Machine-learned estimates follow: all values approximate what the named method would give, and none is a calculation or measurement. Some random noise has been added.

System: substitutional Sc on the Zr site and substitutional Cu on the Zr site in adjacent positions in the monoclinic ZrO2 lattice; functional: ML-HSE06; binding energy (energy released when two neutral defects form a neutral pair): about -0.6 eV.
Based on ML-r2SCAN, the best-site segregation energy for a single Co interstitial located at the Si(001)/Sc5Sn3 boundary (remark: an idealized interface) is estimated at -1.9 eV.
Evaluating the defect-defect binding energy for silicon with a substitutional Re atom sitting right next to interstitial Na (remark: all defects neutral) with ML-HSE06 gives 1.5 eV.
Based on ML-HSE06, the binding energy (drop in energy from two distant neutral defects to one neutral pair) for an extra Cl atom between lattice sites immediately neighbouring an interstitial Cl atom in AlAs is estimated at 1.6 eV.
Note on an overlayer of Rh(111) on In2O3(0001) (corundum structure) with Cl impurities at 1.1e15 cm⁻² at the buried interface (remark: not checked against measurements): impurity-modified work of separation with ML-r2SCAN is about 0.2 J/m2.
ML-HSE06 predicts the interstitial detachment energy (cost of moving the added interstitial far from the cluster, all species neutral) for the Au interstitial added to a vacancy with three As on neighbouring lattice sites in Ge to be 3.5 eV.
Q: What is the ML-r2SCAN film-substrate work of separation (including relaxation, with the impurity remaining on the surface where it is more stable) for an overlayer of TiN(001) on ε-TaN-type TaN(10-11) with O at an areal density of 6.0 nm^-2 at the buried interface (remark: not checked against measurements)? A: 0.1 J/m2.
Question: For the Be5Au/Si(110) interface with the W interstitial (remark: an idealized interface), what is the energy of segregation (dopant at the optimal interface site minus dopant in the semiconductor) in ML-r2SCAN? Answer: -1.4 eV.
The pair binding energy (neutral charge states, negative if unbound) obtained with ML-HSE06 for an extra Cr atom between lattice sites in the first coordination shell of the Ru interstitial in Si (Fd-3m) is 0.7 eV.
The ML-r2SCAN number for the interfacial segregation energy (energy at the preferred interface site, taking the semiconductor interior as zero) of interstitial C at the interface between amorphous Ho2Si2O7 and Si(001) (remark: an idealized interface; a learned potential made the glass) is -0.32 eV.
In the case of Ta occupying one Si site as a nearest neighbour of Cr occupying one Si site in SiGe, ordered as zinc blende (the real alloy is random), the defect binding energy (pair and separate parts all uncharged, positive means bound) from ML-HSE06 is about 1.3 eV.
Entry for the Li(110)/ZnO(10-10) (wurtzite structure) junction incorporating 9.0 atoms/nm² of P (remark: not checked against measurements): ML-r2SCAN work of separation (relaxed separated slabs minus the joined interface, per unit area, with the impurity on its preferred side) = about 1.11 J/m².
At the ML-r2SCAN+rVV10 level, the relaxed separation work for the Mg(0001)/YSi(010) (CrB structure) interface after the addition of O at a dose of 1.2e15 cm^-2 (remark: this method has passed no lab check, and failed one on pairs that react) is 1.24 J/m2.
Modelling C occupying one Si site with interstitial Zr as its nearest neighbour in SiGe, ordered as zinc blende (the real alloy is random) with ML-HSE06, one finds that the pairing energy (isolated neutral defects minus neutral pair, positive if bound) is 0.7 eV.
The ML-HSE06 value of the neutral-state binding energy for a defect pair in SiGe with O occupying one Ge site next to substitutional P on the Si site is 1.29 eV.
Method: ML-r2SCAN; property: segregation energy per dopant atom; structure: an extra Nb atom between lattice sites at the plane of contact between RhSi and Ge(001) (remark: an idealized interface); value: -2.89 eV.
ML-r2SCAN predicts the segregation energy (energy change on moving the dopant from inside the semiconductor to its most stable interface site) for the Ti/Si(001) interface with an extra Ni atom between lattice sites (remark: an idealized interface) to be about -1.85 eV.
When the YIr2/Ge(110) interface with Al at an interstitial site (remark: an idealized interface) is treated with ML-r2SCAN, the interfacial dopant segregation energy is -3.7 eV.
